Calculated results with some random noise added

HfO2 [Pca21], Sc substituting for Hf next to an extra, interstitial H atom by approximate HSE06 -> pair binding energy (Sc_Hf(-1) + H_i(-1) → Sc_Hf–H_i(-2)) -0.3 eV
A-type La2O3, Zr_La-V_La complex by approximate HSE06 (remark: the host may rearrange around Zr_La–v_La(-4); Zr_La–v_La(-4) may not be converged) -> pair binding energy for a Fermi level at the conduction band's bottom -0.27 eV
Y2O3, vacancy-assisted N on O sites (with V_O), q = -1, bixbyite by approximate r2SCAN (remark: At the highest saddle the closed shell isn't the lowest electronic state) -> migration barrier (in all three dimensions) 2.7 eV
monoclinic ZrO2, substitutional tantalum on the zirconium sublattice paired with a vacant oxygen site by approximate HSE06 -> binding energy of the pair in charge state -1 0.45 eV
zinc-blende GaAs, Sn on Ga's site next to interstitial H by approximate HSE06 -> complex binding energy with E_F at mid-gap 0.38 eV
garnet Y3Al5O12, interstitially diffusing Sb with charge -1 by approximate r2SCAN (remark: In r2SCAN a form with the displaced host atom further from the guest, or the host further rearranged, lies up to 0.4 eV below the lowest compact form; The lowest form's or the saddle's largest moves, in the smaller cell and then in HSE06, add up to over 0.8 Å, so HSE06's value is less sure) -> migration barrier (in all three dimensions) 0.22 eV
Hf0.5Zr0.5O2 in hafnia's polar orthorhombic form, with Hf and Zr in alternate (001) planes, carbon atom occupying an oxygen site next to a vacant oxygen site by approximate HSE06 -> pair binding energy (C_O(-2) + v_O(-2) → C_O–v_O(-4)) -0.32 eV
wurtzite GaN, As substituting for N with F at an interstitial site as its nearest neighbour by approximate HSE06 (remark: the host may rearrange around As_N–F_i(+1); As_N–F_i can rearrange into a lower defect) -> charge transition level (+1/-1) below the conduction band minimum 1.5 eV